Learned estimates of DFT results for real and hypothetical materials

We ran ML-DFT-r2SCAN on calcium metaantimonate (F-43m, #216) (at 300 K) and found that its constant-volume heat capacity is 2.1 MJ/(m³ K).

When francium chloride (Pm-3m, #221) (at 300 K) is calculated with ML-r2SCAN+rVV10, the constant-volume heat capacity is 1.1 MJ/(m³ K).

We ran ML-r2SCAN+U on Ca2NiTe4O10Br2 (P-1) (at 300 K) and found that its constant-volume heat capacity is 2.0 MJ/(m³ K).

When RaCaTe2 (R-3m, #166) (at 300 K) is calculated with ML-r2SCAN+rVV10, the constant-volume heat capacity is 1.1 MJ/(m³ K).

We ran ML-DFT-r2SCAN on KGa(TeO3)2 (P-6m2) (at 300 K) and found that its constant-volume heat capacity is 2.0 MJ/(m³ K).

When La36W5MoO72 (P-1, #2) (at 300 K) is calculated with ML-DFT-r2SCAN, the constant-volume heat capacity is 2.2 MJ/(m³ K).

When CoMnCr2O6 (R3, #146) (at 300 K) is calculated with ML-r2SCAN+U, the constant-volume heat capacity is 3.1 MJ/(m³ K).

When caesium nickel bromide (Pm-3m, #221) (at 300 K) is calculated with ML-r2SCAN+U, the constant-volume heat capacity is 1.4 MJ/(m³ K).

We ran ML-DFT-r2SCAN on Sr3SF3 (R-3, #148) (at 300 K) and found that its constant-volume heat capacity is 1.8 MJ/(m³ K).

We ran ML-DFT-r2SCAN on calcium zirconium borate (R-3, #148) (at 300 K) and found that its constant-volume heat capacity is 2.3 MJ/(m³ K).

We ran ML-DFT-r2SCAN on Zn2MoO4(TeO3) (P21, #4) (at 300 K) and found that its constant-volume heat capacity is 2.3 MJ/(m³ K).

When ScGaWO6 (P-31c, #163) (at 300 K) is calculated with ML-DFT-r2SCAN, the constant-volume heat capacity is 2.8 MJ/(m³ K).

When MgSc2Si2O8 (P21/c, #14) (at 300 K) is calculated with ML-DFT-r2SCAN, the constant-volume heat capacity is 2.4 MJ/(m³ K).

We ran ML-DFT-r2SCAN on ordered Ba0.75Sr0.25Bi2PtO6 (Pnma, #62) (at 300 K) and found that its constant-volume heat capacity is 2.3 MJ/(m³ K).

We ran ML-r2SCAN+rVV10 on Sr6N2Te3 (R-3c, #167) (at 300 K) and found that its constant-volume heat capacity is 1.3 MJ/(m³ K).

We ran ML-r2SCAN+rVV10 on Ba6CrSb3Te6Br6 (R-3c, #167) (at 300 K) and found that its constant-volume heat capacity is 1.1 MJ/(m³ K).